* trigonal SrGeTeO6(0001)/trigonal SnS2(0001) interface: ML-r2SCAN+rVV10 (remark: this method failed a lab check) work of separation 0.27 J/m²
* a-Nb0.9Ti0.1O2.45 deposited on monolayer WSe2: ML-r2SCAN with hybrid band edges (remark: a learned potential made the glass; this method failed a lab check) electron barrier -0.50 eV
* a-Zr23.7Mg21O29.3N26: ML-r2SCAN (remark: a learned potential made the glass) static dielectric constant 21.2
* Hf3Pb2C2 (space group C2/m), (31-1) surface: ML-RPBE adsorption energy of H by RPBE -0.35 eV
* rhombohedral Sr2DyPO6 (space group R-3): ML-r2SCAN (remark: without LO-TO splitting) highest zone-center phonon frequency 866 cm⁻¹
* a-Ca0.8Ir0.2O1.2 deposited on SiGe: ML-r2SCAN with hybrid band edges (remark: a learned potential made the glass; this method failed a lab check) electron barrier 1.24 eV
* Li2NiSiO4 (space group Pmn21), (010) surface, from the bulk band edges: ML-r2SCAN+rVV10 ionization potential 5.24 eV
* triclinic CuC2N2O2 (space group P-1): ML-r2SCAN+rVV10 and HSE06 static dielectric constant 5.17
* (11-22) hexagonal Ti5Ce3O surface (space group P63/mcm): ML-r2SCAN adsorption energy of CO by r2SCAN -3.55 eV
* orthorhombic Ba2Sr2ScAgPt2 (space group Amm2): ML-r2SCAN+rVV10 bulk modulus 30.2 GPa
* tetragonal CsK2TaTe4 (space group I-42m): ML-r2SCAN+rVV10 shear modulus 6.3 GPa
* triclinic Br2Sr13 (space group P-1), Br/Sr site exchange, charge: 0: ML-r2SCAN energy to exchange two nearby atoms 1.16 eV
* amorphous tin-antimony-selenium-sulfur (27 at.% Sn, 27 at.% Sb, 17 at.% Se and 29 at.% S): ML-r2SCAN with HSE06's shift (remark: a learned potential made the glass; this method failed a lab check) predicted Tauc gap 0.72 eV
* tetragonal HgZn3Te4 (space group I-42m): ML-r2SCAN and r2SCAN+rVV10 electronic permittivity 8.8
* amorphous Si15Sb5Se80: ML-r2SCAN+D3 (remark: a learned potential made the glass) predicted gap without tail states 1.71 eV
* (104) tetragonal Ga4Al5Sb9 surface (space group I-4m2): ML-r2SCAN surface energy 0.64 J/m²
* amorphous Hf89Zr11 oxynitride with 35% N: ML-r2SCAN (remark: a learned potential made the glass) static dielectric constant 24.2
* triclinic Y2MgZrO6 (space group P1): ML-r2SCAN predicted band gap 5.07 eV
* rhombohedral FrCoS2 (space group R-3m): ML-r2SCAN hole mass 2.04 m_e
* Ni2MgAu2 (space group P4/mbm): ML-r2SCAN bulk modulus 142 GPa
* orthorhombic TlCeCuSe3 (space group Cmcm): ML-HSE06 predicted band gap 1.39 eV
* a-Si19.2La17O63.8: ML-r2SCAN with HSE06's shift (remark: a learned potential made the glass; this method failed a lab check) predicted Tauc gap 6.30 eV
* amorphous Si55K24Na21 oxide: ML-r2SCAN (remark: a learned potential made the glass) static dielectric constant 5.94
* film of Pt3Cu on a-HfSiO4, interfacial oxygen 4.5 nm⁻²: ML-r2SCAN (remark: a learned potential made the glass) unrelaxed work of separation 1.25 J/m²